# Surrogate-model predictions for real and hypothetical materials (not calculations)

With ML-r2SCAN+rVV10, we obtain for a (100) slab of TlSO₂Cl [P2₁, monoclinic] a surface energy of 0.24 J m-2.